Approximate values from a learned model for real and hypothetical materials (not simulated directly)

We ran ML-r2SCAN+rVV10 on C2H8N4O4Se (No. 2) and found that its incompressibility is 19.8 GPa.
When Ag4Zn4ScZr3 (No. 194) is calculated with ML-r²SCAN, the incompressibility is 106 GPa.
When Sc2Ru3Rh (P63/mmc) is calculated with ML-r²SCAN, the incompressibility is 202 GPa.
We ran ML-r²SCAN on Cu12Al3Be4Si3 (No. 72) and found that its incompressibility is 140 GPa.
We ran ML-r2SCAN+rVV10 on GaAg2Ge2 (I41/amd) and found that its incompressibility is 77 GPa.
When Sn2NiCa3 (No. 62) is calculated with ML-r²SCAN, the incompressibility is 40.7 GPa.
When SrNiHf2O6 (No. 148) is calculated with ML-r2SCAN+U, the incompressibility is 115 GPa.
When Bi4Y2Rb3K3S12 (No. 12) is calculated with ML-r2SCAN+rVV10, the incompressibility is 42.5 GPa.